Source of all values: a machine-learned model estimating the named method's output, not calculations or measurements. Some random noise has been added.

Evaluating the neutral-pair binding energy (positive when the pair is more stable than its separate neutral parts) for the first-neighbour pair formed by P at a site normally held by O and vanadium occupying one Si site in HfSiO4 with estimated HSE06 gives 4.5 eV.
Estimated HSE06 | the nearest-neighbour configuration of the Na_i defect and S substituting for C in C | neutral complex binding energy | 1.66 eV
Next is the Ga vacancy in the first coordination shell of the Nb_Ga substitutional defect in GaP (F-43m), where estimated HSE06 puts the neutral binding energy (referenced to the two isolated neutral defects, positive if pairing is favoured) at 2.3 eV.
As for a single Ti vacancy with Te occupying one O site as its nearest neighbour in tetragonal SrTiO3, the neutral complex binding energy with estimated HSE06 comes out at 6.7 eV.
The estimated HSE06 binding energy for Mn at a site normally held by Hf adjacent to Zn at an interstitial site in HfSiO4 (remark: all defects neutral) is about 6.80 eV.
The neutral-state binding energy for the nearest-neighbour pair of W occupying one Ga site and substitutional Si on the N site in wurtzite GaN, according to estimated HSE06, is 1.0 eV.
Applied to S substituting for O as a nearest neighbour of Cl at a site normally held by O in rock-salt MgO, estimated HSE06 gives the defect binding energy (pair and separate parts all uncharged, positive means bound) as about 0.0 eV.
